Surrogate-model predictions

With ML-estimated r²SCAN+rVV10, we obtain for La(001) on a B-terminated ZrB₂(0001) substrate (remark: this method has passed no lab check, and failed one on pairs that react) a work of separation of 4.49 J/m². With ML-estimated r²SCAN+rVV10, we obtain for P6₃/mmc Ti(0001)/I4/mmm TiAl₃(101) a work of separation of 4 J/m². Calculations on CuZn(110) on TaN-ended Ta2N(10−11) (ε-Fe2N structure) with ML-estimated r²SCAN+rVV10 (remark: this method has passed no lab check, and failed one on pairs that react) yield a work of separation of 2.5 J/m². Calculations on Cmcm TiSi₂(010)/Fm-3m Ag(100) with ML-estimated r²SCAN+rVV10 yield a work of separation of 2.36 J/m². Calculations on Fm-3m CoSi2(110) on I4/m Ti5Te4(100) with ML-estimated r²SCAN+rVV10 yield a work of separation of 1.15 J/m². Calculations on I4/mcm Cr₅B₃(001)/P6₃/mmc Ru(10-10) with ML-estimated r²SCAN+rVV10 yield a work of separation of 6.29 J/m². Calculations on P4/mbm V₃B₂(100)/I-42m Cu₂ZnGeS₄(001) with ML-estimated r²SCAN+rVV10 (remark: this method failed a lab check: work of separation) yield a work of separation of 3.06 J/m². Calculations on P63/mcm Hf5Si3(0001) on R-3m Pt2Te3(0001) with ML-estimated r²SCAN+rVV10 yield a work of separation of 2.13 J/m². Calculations on I4/mmm SrGa4(112) on Fm-3m Ag(110) with ML-estimated r²SCAN+rVV10 yield a work of separation of 1.62 J/m². With ML-estimated r²SCAN+rVV10, we obtain for I4/mcm Fe2B(211) on Cmcm LaRh(010) a work of separation of 2.46 J/m². With ML-estimated r²SCAN+rVV10, we obtain for I4/mmm MoSi₂(001)/P4/nmm LaCuOS(001) (remark: this method failed a lab check: work of separation) a work of separation of 2.04 J/m². Calculations on I4/mmm ZrH₂(101)/P6₃/mmc Ti(10-11) with ML-estimated r²SCAN+rVV10 yield a work of separation of 3.21 J/m². Calculations on Pmmn CuTe(001)/I4/mcm Ba₃SiO₅(110) with ML-estimated r²SCAN+rVV10 (remark: this method failed a lab check: work of separation) yield a work of separation of 0.36 J/m². With ML-estimated r²SCAN+rVV10, we obtain for Pm-3m YMg(110)/Ibam SiSe₂(110) (remark: this method failed a lab check: work of separation) a work of separation of 1.78 J/m². Calculations on Pbam Ru₅Si₃(010)/P6₃/mmc Mg(0001) with ML-estimated r²SCAN+rVV10 yield a work of separation of 2.81 J/m². Calculations on R-3m Sb(0001) on Pnma MoO3(100) with ML-estimated r²SCAN+rVV10 (remark: this method failed a lab check: work of separation) yield a work of separation of 0.37 J/m². With ML-estimated r²SCAN+rVV10, we obtain for Fd-3m Ge(100)/Ibam SiSe₂(010) a work of separation of 0.3 J/m². With ML-estimated r²SCAN+rVV10, we obtain for P-42₁c Pd₄S(110)/I4/mmm Y₂BiO₂(101) a work of separation of 2.58 J/m². With ML-estimated r²SCAN+rVV10, we obtain for P63/mmc NbSe2(0001) on Fd-3m HfMo2(111) a work of separation of 2.73 J/m². With ML-estimated r²SCAN+rVV10, we obtain for Im-3m Ta(110) on I4/mmm WSi2(101) a work of separation of 4.52 J/m². With ML-estimated r²SCAN+rVV10, we obtain for Pm-3n V₃Sn(111)/Cmcm CaSO₄(100) (remark: this method failed a lab check: work of separation) a work of separation of 1.01 J/m². Calculations on Fm-3m HfC(100)/Pm-3m SrTiO₃(110) with ML-estimated r²SCAN+rVV10 (remark: this method failed a lab check: work of separation) yield a work of separation of 1.55 J/m². With ML-estimated r²SCAN+rVV10, we obtain for Pm-3n Mo3Ge(110) on Pn-3m Ag2O(110) (remark: this method failed a lab check: work of separation) a work of separation of 4.7 J/m². With ML-estimated r²SCAN+rVV10, we obtain for Pm-3m Ca₃SnO(110)/P-4m2 AlInAs₂(112) [zincblende (110)] a work of separation of 1.03 J/m². Calculations on P6₃/mmc Hf(10-11)/P6₃/mmc Na₃As(0001) with ML-estimated r²SCAN+rVV10 (remark: this method failed a lab check: work of separation) yield a work of separation of 1.18 J/m². With ML-estimated r²SCAN+rVV10, we obtain for La(111) on a Ta₂Si(101) substrate (remark: this method has passed no lab check, and failed one on pairs that react) a work of separation of 2.94 J/m². With ML-estimated r²SCAN+rVV10, we obtain for P63/mmc SrIn2P2(0001) on F-43m SiGe(110) a work of separation of 2.04 J/m². With ML-estimated r²SCAN+rVV10, we obtain for Pm-3m ScRh₃(110)/Pnma MoO₃(100) (remark: this method failed a lab check: work of separation) a work of separation of 2.22 J/m². Calculations on F-43m InAs(110) on P-4m2 CdZnTe2(112) [zincblende (110)] with ML-estimated r²SCAN+rVV10 yield a work of separation of 1.06 J/m². With ML-estimated r²SCAN+rVV10, we obtain for I4/mmm MoSi₂(001)/Fm-3m ZrB₁₂(100) a work of separation of 3.24 J/m². With ML-estimated r²SCAN+rVV10, we obtain for Fm-3m ThN(100) on Cmmm Ta5B6(010) a work of separation of 3.24 J/m². Calculations on Pm-3m YMg(100)/Fd-3m Si(100) with ML-estimated r²SCAN+rVV10 (remark: this method failed a lab check: work of separation) yield a work of separation of 4.42 J/m².